Estimated by a model fitted to DFT

At the surrogate r2SCAN+rVV10 level, AlB2-type YSi₂(11-20) on B2 HoRh(111) shows a W_sep of 3.21 J m-2.